# Predictions of a model fitted to DFT for known or invented materials (not calculations)

monoclinic CaMg11Al (#12) / ML-r2SCAN / unscreened plasma energy of free electrons 4.8 eV
tetragonal VIr2Ag (#123) / ML-r2SCAN / size of the spin polarisation at Fermi level 8 %